Learned estimates of DFT results (not simulated directly).

MnBa$_4$N$_4$ [Pnma] by ML-DFT-r2SCAN → m$_h$ 3.5 m_e
Ge$_6$Bi$_4$TePbO$_{23}$ [R32] by ML-DFT-r2SCAN (remark: without LO-TO splitting) → highest phonon wavenumber at q = 0 (without LO–TO splitting) 829 1/cm
Hf$_5$Ge$_3$/ZnO(0001) by ML-r2SCAN with HSE06 band edges (remark: this method failed a lab check) → φ$_{Bn}$ -0.78 eV
La$_{0.5}$Bi$_{0.5}$ScO$_3$/LaScO$_3$, (001) orientation, at the in-plane lattice constant of Ba$_{0.5}$Pb$_{0.5}$TiO$_3$ by an ML model of a dielectric-dependent hybrid+SOC (remark: this method failed a lab check) → valence band lineup (first layer measured from the second layer) 0.83 eV
Rb5CoO4 [R3m] by ML-DFT-r2SCAN → estimated band gap E$_g$ 1.15 eV
Mg8RhAg2 [C2/m] by ML-DFT-r2SCAN → estimated band gap E$_g$ 0.00 eV
RuRb$_4$O$_4$ [P4$_1$2$_1$2] by ML-r2SCAN+rVV10 → m$_e$* 27.5 m_e
K$_8$SrCaW$_4$ReO$_{24}$P [P1] by ML-DFT-r2SCAN → enthalpy of formation -2.46 eV atom⁻¹
La2Sr3As4 [P21/c] by ML-r2SCAN+rVV10 → m$_e$* 0.86 m_e
AlAs$_{0.75}$P$_{0.25}$/Zn$_{0.0625}$Mg$_{0.9375}$S$_{0.5}$Se$_{0.5}$, (001) orientation, at the in-plane lattice constant of GaAs$_{0.9375}$Sb$_{0.0625}$ by ML-HSE06+SOC (remark: this method failed a lab check) → valence band lineup (first layer measured from the second layer) 1.59 eV
Sn$_4$Ca$_2$GeO$_{12}$(001) slab [I4/mmm] by ML-DFT-r2SCAN → valence band maximum below the vacuum level 6.27 eV
K2UPuSe4 [P2/m] by ML-r2SCAN+rVV10 → estimated band gap E$_g$ 0.00 eV
TiTe$_2$O$_6$ [P2$_1$/c] by ML-DFT-r2SCAN → m$_e$* 1.36 m_e
Mg$_3$Ca$_6$Te$_3$Se$_4$S$_2$ [Cc] by ML-DFT-r2SCAN → clamped-ion permittivity ε$_∞$ computed with the r2SCAN functional 5.33
VCa2SnB [P4/mmm] by ML-DFT-r2SCAN → Drude plasma frequency 2.13 eV
Sr2Hf5O12 [P-1] by ML-DFT-r2SCAN → bulk modulus B 152 GPa
ordered Ca$_{0.25}$Sr$_{0.75}$Te [P$\bar{4}$3m] by ML-r2SCAN+rVV10 → enthalpy of formation -1.69 eV atom⁻¹
non-crystalline 90.1SiO$_2$-9.9K$_2$O (mol%) by ML-r2SCAN+rVV10 (remark: a learned potential made the glass) → E 49.7 GPa
SiPPd3Pt3 [P1], (10-1) surface by ML-DFT-r2SCAN → surface energy 1.36 J/m²
ZnGeO$_3$ [R$\bar{3}$], Zn-on-Ge antisite defect by ML-DFT-HSE06 (remark: further charges may be stable) → ε(1+/0) − E$_v$ 0.65 eV
TlCl3 [Pnma] by ML-DFT-r2SCAN → static relative permittivity 13.6
C$_{14}$H$_{18}$F$_4$I$_2$Ag$_2$S$_2$ [P$\bar{1}$] by ML-r2SCAN+rVV10 → m$_h$ 4.7 m_e
CuBa$_4$N$_3$ [P$\bar{6}$m2] by ML-PBEsol+SOC → ρ(300 K) 110 μΩ·cm
non-crystalline Si$_{0.7}$Ta$_{0.3}$O$_{1.189}$N$_{0.64}$ by ML-DFT-HSE06 (remark: a learned potential made the glass) → estimated band gap including tail states 3.28 eV